Estimates from a network trained on simulations for materials that may not exist:

formula & space group & case & theory & remark & result \\
\hline
Ga–Ge–Si–Se–S glass (7 at.% Ga, 27 at.% Ge, 8 at.% Si, 39 at.% Se and 19 at.% S) & - & - & ML-r²SCAN+D3 & a learned potential made the glass & ΔE$_{form}$ -0.3 eV/atom \\
CdVO$_{4}$ & I4$_{1}$/a & - & ML-HSE06 & - & electronic contribution to the dielectric constant 4.8 \\
NbAu$_{2}$/AlN(0001) contact & - & - & ML-r²SCAN with HSE06 band edges & this method failed a lab check & φ$_{Bn}$ 2.5 eV \\
IrCuYS$_{4}$ & P4$_{2}$/mnm & - & ML-GW (G0W0 from HSE06) & - & predicted band gap 1.0 eV \\
amorphous SiO$_{2}$–HfO$_{2}$ dielectric stack incorporating a layer of Lu–Tm–O with cation fractions of 50% Lu and 50% Tm & - & - & ML-r2SCAN & a learned potential made the glass; this method failed a lab check; the HfO2 is largely crystalline & V$_{t}$ shift -0.24 V \\
Ga$_{5}$B$_{2}$Te(001) & I4/mcm & - & ML-r2SCAN & - & surface energy per unit area 0.2 J/m² \\
Ga$_{0.5625}$In$_{0.4375}$As–GaP$_{0.0625}$As$_{0.9375}$ heterointerface (substrate: GaP(001)) & - & - & ML-HSE06+SOC & this method failed a lab check & valence band lineup (In$_{0.4375}$Ga$_{0.5625}$As measured from GaAs$_{0.9375}$P$_{0.0625}$) 0.2 eV \\
GaAs–Ge$_{0.6875}$Si$_{0.3125}$ heterointerface (substrate: GaAs(110)) & - & - & ML-HSE06+SOC & this method failed a lab check & valence band lineup (GaAs measured from Si$_{0.3125}$Ge$_{0.6875}$) -0.4 eV \\
Re$_{3}$Se$_{4}$Br in bilayer form & - & - & ML-r²SCAN+rVV10 & this method failed a lab check & interlayer separation energy 0.33 J/m² \\
Cu & - & Al at infinite dilution & ML-r2SCAN & - & solution energy relative to the elemental solute -0.8 eV \\
Ni2ScTaO6 & R3 & - & ML-r²SCAN+U & - & hole effective mass m$_{p}$* 7 m_e \\
Ga$_{0.75}$Al$_{0.25}$N–In$_{0.0625}$Al$_{0.25}$Ga$_{0.6875}$N heterointerface (substrate: GaN(0001)) & - & - & ML-HSE06+SOC & this method failed a lab check & valence band lineup (Al$_{0.25}$Ga$_{0.75}$N measured from In$_{0.0625}$Al$_{0.25}$Ga$_{0.6875}$N) -0.1 eV \\
Rb$_{3}$NbS$_{4}$ & Pnma & - & ML-r²SCAN+rVV10 & - & hole effective mass m$_{p}$* 4 m_e \\
SO$_{3}$ & P2$_{1}$/m & P substituting for S (PS) & ML-r²SCAN+rVV10 with HSE06 band edges & further charges may be stable & charge-state transition level (0/−1) referenced to the VBM 3.1 eV \\
NaLiCaMgP$_{2}$ & P3m1 & Li_Ca–Ca_Li double antisite, charge: 0 & ML-r²SCAN+rVV10 & - & defect formation energy E$_{form}$ of a closely spaced antisite pair 1.5 eV \\
W$_{3}$Al & Immm & - & ML-PBEsol+SOC & - & resistivity ρ at 300 K 20 uOhm cm \\
Ru(0001)–monolayer InSe interface & - & - & ML-r²SCAN+rVV10 with HSE06 band edges & this method failed a lab check & φ$_{Bn}$ 0.5 eV \\
Li8O(SO4)3 & Fm-3c & (110) surface & ML-r2SCAN & - & ionization potential 6.3 eV \\
I4$_{1}$/a CaZnF$_{4}$(112) with a P$\bar{3}$m1 Sb$_{2}$Te(0001) overlayer & - & - & ML-r²SCAN+rVV10 with HSE06 band edges & this method failed a lab check & φ$_{Bn}$ 2.3 eV \\
Ba2La2NiTe2O12 & R-3 & (10-11) surface, from the bulk band edges & ML-r²SCAN+U & - & ionization potential 5.5 eV \\
Pt3In on β-Ga2O3(001) & - & - & ML-r²SCAN with HSE06 band edges & this method failed a lab check & φ$_{Bn}$ 1.2 eV \\
Ho$_{2}$Sc$_{3}$Se$_{6}$ & C2/m & - & ML-r2SCAN & - & resistivity ρ at 300 K 36 uOhm cm \\
Bi(0001) on CdF2(111) (fluorite structure) & - & - & ML-r²SCAN+rVV10 with HSE06 band edges & - & φ$_{Bn}$ 0.5 eV \\
bilayer HfNI & - & - & ML-r²SCAN+rVV10 & this method failed a lab check & interlayer separation energy 0.28 J/m² \\
Mn$_{2}$FeSi$_{6}$ & Cmmm & - & ML-r2SCAN & - & resistivity ρ at 300 K 55 uOhm cm \\
Ni(111)/SrO(001) (rock salt structure) interface & - & - & ML-r²SCAN+rVV10 with HSE06 band edges & - & φ$_{Bn}$ 2.4 eV \\
Cr$_{3}$Ga/Si(100) contact, with segregated In & - & - & ML-r²SCAN with HSE06 band edges & this method failed a lab check & φ$_{Bn}$ 0.5 eV \\
Hf$_{3}$Rh$_{5}$/AlSb(110) contact & - & - & ML-r2SCAN & - & interfacial energy 0.5 J/m² \\
Y$_{4}$CoMn$_{3}$O$_{12}$ & P$\bar{1}$ & - & ML-r²SCAN+U and HSE06 & - & electronic contribution to the dielectric constant 5.5 \\
AlV$_{2}$O$_{4}$(001) & Imma & from the bulk band edges & ML-r²SCAN+U & - & ionization potential 4.1 eV \\
GaSb$_{0.6875}$As$_{0.3125}$–GaAs heterointerface (substrate: In$_{0.25}$Al$_{0.75}$Sb(001)) & - & - & ML-HSE06+SOC & this method failed a lab check & valence band lineup (GaAs$_{0.3125}$Sb$_{0.6875}$ measured from GaAs) 0.1 eV \\
Sr3Ca16ZnGe8P24 & P1 & - & ML-GW (G0W0 from HSE06) & - & predicted band gap 1.9 eV \\